Predictions of a model fitted to DFT for real and hypothetical materials:

With ML-r2SCAN+rVV10, we obtain for MnSbTeSI (R-3m, #166) an estimated energy gap of 0.93 eV. With ML-r2SCAN on a learned potential's paths, we obtain for migration of the Ag vacancy in TaAg2 (P63/mmc, #194) (path: the easiest) a diffusion energy barrier of 0.45 eV. Calculations on bilayer FePS4 with ML-r2SCAN+rVV10 (remark: this method failed a lab check) yield a W_sep of 0.234 J m-2. Calculations on glassy Si0.8Y0.16Mg0.04OxNy (N/(N+O) = 0.4) with ML-hybrid DFT (HSE06) (remark: a learned potential made the glass) yield an estimated E_gap (incl. tail states) of 4.46 eV. With ML-r2SCAN+rVV10 with HSE06 band edges, we obtain for the I-42d CuGaSe2(101)/F-43m ZnS(111)B heterointerface, coincidence cell 4 a valence-band offset (CuGaSe2 minus ZnS) of 0.99 eV. With ML-DFT (r2SCAN), we obtain for LiUO2(LaO3) (P21/c, #14) (remark: without LO-TO splitting) a highest optical phonon frequency at Γ of 777 cm-1. With ML-r2SCAN+U, we obtain for a neutral Lu vacancy defect (Vac_Lu) in Lu2RuO5 (P-3, #147) (in the lutetium-rich limit) a defect formation energy of 9.84 eV. Calculations on valentinite-type Sb2O3(100) with a Fe(110) overlayer with ML-r2SCAN+rVV10 (remark: this method failed a lab check) yield an ideal work of separation of 0.88 J m-2.